Y₇Nb₂As₃S₃O₁₆ (P2₁/m, #11) by ML-r2SCAN => predicted band gap 0.4 eV
Rb₂Np₂ZrTe₆ (C2/m, #12) by ML-r²SCAN+rVV10 => predicted band gap 0.4 eV
Ta₃Pt₃WSe₆S₈ (P312, #149) by ML-r²SCAN+rVV10 => predicted band gap 0.0 eV
RbCsCrO₄ (P2₁/m, #11) by ML-r2SCAN => predicted band gap 3.5 eV